Compound  Space group  Method  Result
MnLaO4  Cmcm, No. 63  ML-r²SCAN+U shifted to the HSE06 gap  direct absorption onset at α = 10 μm⁻¹ 3.84 eV
ZnAs3Si6O24  P1, No. 1  ML-r²SCAN+U  estimated direct-gap volume deformation potential a_V 0.12 eV
Ti3Rb5SeN5  Ima2, No. 46  ML-r2SCAN  ρ_calc 3.73 g/cc
ScCs2LiS4  P2/m, No. 10  ML-r²SCAN shifted to the HSE06 gap  η_max of an ideal 0.5 μm thick solar cell (direct transitions only) 4.7 %